Estimates, from a fitted model

# ML-estimated highest optical mode frequency [cm-1]; ML-estimated melting point [kelvins]
Ce₂Rh₂P 290 1595
GaNi₃Sb 289 1275
Eu₂Bi₃ 121 1160
Al₀.₆₉In₀.₃₁N 770 2197
KBaCl3 212 1024
SrMn₂N₂ 576 1698
LiCSN (Pnma) 2147 517
Cs₂LiHg(CN)₆ 2089 431
Te₃Ir₂ 195 1524
K(CuSb₃)₄ 189 799
La2C2.3094O0.2566 1063 1960
Eu₂NiS₄ 337 1502
As2In3Sb 215 982
CsIr₀.₀₈Hg₁.₉₂ 135 510
V₅Ge₄ 359 1695
CoAg₆TeO₆ 603 1004